Machine-learning estimates for known or invented materials (not simulated directly)

I4/mmm In(001) on Pnma Tl2BeF4(100) | ML-r²SCAN+rVV10 with HSE06 band edges (remark: this method failed a lab check) | electron injection barrier 1.86 eV
monoclinic AgZnAuI₄ (space group No. 4) | ML-r2SCAN | static dielectric constant 7.0
amorphous B39C36Zr25 oxynitride with 20% N | ML-r²SCAN with HSE06's shift (remark: a learned potential made the glass; this method failed a lab check) | estimated Tauc band gap 4.15 eV
monoclinic LaTcO₄Cl (space group No. 12) | ML-HSE06 | electronic dielectric constant 3.44
BaHf0.75Ti0.25O3/Ba0.5Pb0.5Hf0.25Sn0.75O3 on PbSnO3(001) | an ML model of a dielectric-dependent hybrid+SOC (remark: this method failed a lab check) | valence band offset of the first layer with respect to the second layer -0.30 eV
orthorhombic Sc₃MnN₃ (space group No. 63) | ML-r2SCAN | bare plasma frequency ω_pl 2.12 eV
YAu deposited on cadmium telluride (001) | ML-r2SCAN | γ_int -0.44 J/m2
orthorhombic Zr₂Zn(021) (space group No. 63) | ML-r2SCAN | surface energy σ 1.80 J/m2
P6̄2m calcium monophosphide (101̄0) covered by I4/mmm lanthanum oxytelluride (103) | ML-r²SCAN+rVV10 (remark: this method failed a lab check) | work per unit area to separate the interface into two free surfaces 1.12 J/m2
monoclinic Ba₂CrO₅ (space group No. 12), K_{Ba} | an ML model of the study of a defect (r²SCAN, against HSE06's band edges) (remark: further charges may be stable) | defect formation enthalpy at mid-gap E_F under the growth conditions most favourable to the defect 0.63 eV
orthorhombic BaSrGeO₄ (space group No. 62), Va_{Sr}, in the growth that favours it most | ML-r²SCAN+rVV10 with HSE06 band edges (remark: further charges may be stable) | formation energy (E_F = E_g/2) 0.90 eV
triclinic Cu₂RuO₄ (space group No. 2) | ML-r2SCAN | bare plasma frequency ω_pl 0.98 eV